Surrogate-model predictions

baddeleyite-type hafnium dioxide, Y–Fe complex (Y_Hf–Fe_i) by surrogate HSE06 → E_bind (positive if bound) for Y_Hf¹⁻ + Fe_i¹⁻ → (Y_Hf–Fe_i)²⁻ 0.05 eV
wurtzite gallium mononitride (P6_3mc, No. 186), Ti–Na complex (Ti_Ga–Na_i) by ML-predicted HSE06 → E_bind (positive if bound) for Fermi level at the valence band maximum -0.36 eV